{"formula": "Sc2Pd2Ga3Sn", "sg": "Cm", "xc": "ML-r2SCAN meta-GGA", "plasma energy ħω_p [eV]": 3.52}
{"formula": "CaAgAu", "sg": "#12", "xc": "ML-r2SCAN meta-GGA", "plasma energy ħω_p [eV]": 4.95}
{"formula": "ZrPdCu2", "sg": "Cmcm", "xc": "ML-r2SCAN meta-GGA", "plasma energy ħω_p [eV]": 3.72}
{"formula": "HfNb8Ni6Rh24", "sg": "#47", "xc": "ML-r2SCAN meta-GGA", "plasma energy ħω_p [eV]": 3.02}
{"formula": "VIn2Ga7Ru6", "sg": "#160", "xc": "ML-r2SCAN meta-GGA", "plasma energy ħω_p [eV]": 2.52}
{"formula": "Ti2Mo6Al", "sg": "#12", "xc": "ML-r2SCAN meta-GGA", "plasma energy ħω_p [eV]": 3.23}
{"formula": "DyTe4Mo2C4", "sg": "#25", "xc": "ML-r2SCAN meta-GGA", "plasma energy ħω_p [eV]": 2.81}
{"formula": "VSn3Ru9Pt12", "sg": "R3m", "xc": "ML-r2SCAN meta-GGA", "plasma energy ħω_p [eV]": 3.32}
{"formula": "Y4Cu3Sn3Pt6", "sg": "#65", "xc": "ML-r2SCAN meta-GGA", "plasma energy ħω_p [eV]": 3.62}
{"formula": "PrOs2B2", "sg": "#70", "xc": "ML-r2SCAN meta-GGA", "plasma energy ħω_p [eV]": 2.90}
{"formula": "YPtZn2Al", "sg": "#44", "xc": "ML-r2SCAN meta-GGA", "plasma energy ħω_p [eV]": 6.06}
{"formula": "Bi8FeSn2", "sg": "#12", "xc": "ML-r2SCAN meta-GGA", "plasma energy ħω_p [eV]": 3.32}
{"formula": "La4InGa2", "sg": "#166", "xc": "ML-r2SCAN meta-GGA", "plasma energy ħω_p [eV]": 2.45}
{"formula": "Li2Zr7S9", "sg": "P-3m1", "xc": "ML-r2SCAN meta-GGA", "plasma energy ħω_p [eV]": 2.76}
{"formula": "Mn3Cr4Fe3Rh2", "sg": "R3m", "xc": "ML-r2SCAN meta-GGA", "plasma energy ħω_p [eV]": 2.50}
{"formula": "Nb2V3Ge", "sg": "#194", "xc": "ML-r2SCAN meta-GGA", "plasma energy ħω_p [eV]": 3.31}
{"formula": "NiCuZn4", "sg": "#12", "xc": "ML-r2SCAN meta-GGA", "plasma energy ħω_p [eV]": 7.69}
{"formula": "La6Tb3Cu2B20Os2", "sg": "#139", "xc": "ML-r2SCAN meta-GGA", "plasma energy ħω_p [eV]": 2.09}
{"formula": "ScFeRh2Sb2", "sg": "#31", "xc": "ML-r2SCAN meta-GGA", "plasma energy ħω_p [eV]": 2.35}
{"formula": "Mn2Fe9Ru5", "sg": "#115", "xc": "ML-r2SCAN meta-GGA", "plasma energy ħω_p [eV]": 2.88}
{"formula": "Ti4GeNp", "sg": "#124", "xc": "ML-r2SCAN meta-GGA", "plasma energy ħω_p [eV]": 1.91}
{"formula": "Fe6GaGe", "sg": "#225", "xc": "ML-r2SCAN meta-GGA", "plasma energy ħω_p [eV]": 4.61}
{"formula": "LiP10Pd3Pb", "sg": "#2", "xc": "ML-r2SCAN meta-GGA", "plasma energy ħω_p [eV]": 2.40}
{"formula": "Ca2HgP2OsAu6", "sg": "#47", "xc": "ML-r2SCAN meta-GGA", "plasma energy ħω_p [eV]": 3.90}